Task: estimate the ML-r2SCAN result for amorphous In40Ge27Al19Sn14 oxide (remark: a learned potential made the glass).
Answer: static dielectric constant 12.4

Task: estimate the ML-r²SCAN+rVV10 result for β′-TaRu(101)/tetragonal Si3Ge(112) [diamond structure (110)] (remark: this method failed a lab check).
Answer: work of separation 3.53 J/m²

Task: estimate the ML-HSE06 result for Ac4ZnGe2At2Br4 [Pnma].
Answer: estimated band gap 0.65 eV

Task: estimate the ML-r2SCAN result for the (100) surface of Mg2IrTcO6 [P21/c].
Answer: surface energy 1.51 J/m²

Task: estimate the ML-r2SCAN result for RhPt2Zn [Cmmm].
Answer: energy of formation -0.35 eV per atom

Task: estimate the ML-r²SCAN+U+rVV10 result for NaTi2O4 [Pnma].
Answer: estimated band gap 0.04 eV

Q: What does ML-r2SCAN give for the (130) surface of Ge2WPd2 [Cmmm]?
A: The work function is 4.70 eV.

Task: estimate the ML-r2SCAN result for amorphous P13Ta25Zr62 (remark: a learned potential made the glass).
Answer: formation energy -0.25 eV/atom

Task: estimate the ML-r²SCAN+rVV10 result for Pd(111) on WO3(010) (monoclinic tungsten trioxide structure) (remark: this method failed a lab check).
Answer: work of separation 0.63 J/m²

Task: estimate the ML-r²SCAN with HSE06's shift result for amorphous Si0.75Mg0.25O1.75 (remark: a learned potential made the glass; this method failed a lab check).
Answer: estimated Tauc gap 6.47 eV

Task: estimate the ML-r²SCAN+rVV10 result for 1L Bi2Se3/NbC(100).
Answer: unrelaxed work of separation 0.66 J/m²

Q: What does ML-r²SCAN+rVV10 with HSE06 band edges give for a cubic ZnAl2O4(100)/zircon-type GdVO4(110) junction (remark: 4f levels left out)?
A: The valence offset (film less substrate) is 0.23 eV.

Task: estimate the ML-r2SCAN result for Hg2Co2O7 [Fd-3m].
Answer: shear modulus 82 GPa

Task: estimate the ML-r²SCAN+rVV10 with HSE06 band edges result for N_S in Zn2InPS2 [Imm2] (growth conditions most conducive to defect formation) (remark: further charges may be stable).
Answer: formation energy with Fermi level in mid gap 1.77 eV

Q: What does ML-PBEsol give for Mg2Ni4Rh4CN [Cmmm]?
A: The energy of formation is -0.17 eV per atom.

Task: estimate the ML-r2SCAN result for Tb2RhSi2 [C2/m].
Answer: shear modulus 64 GPa